{"formula": "triclinic Mg3Hg3Te2H4O2", "sg": "P1", "xc": "ML-r2SCAN+rVV10", "shear modulus [GPa]": 13}